Estimates for ideal, clean interfaces

CuS (0001) with a MoP (10-10) overlayer by ML-estimated r2SCAN+rVV10 → work of interfacial separation 1.63 J m⁻²